Learned estimates of DFT results for materials that may not exist (not simulated directly).

crystal & symmetry & method & result \\
\hline
Hf2Zr2Ta2Co3Ni3 & #123 & ML-DFT-r2SCAN & real part of the relative permittivity at 633 nm 2.2 \\
GaCu7SbO10 & #8 & ML-r2SCAN+U & equivalent Debye temperature for the first phonon frequency moment 623 K \\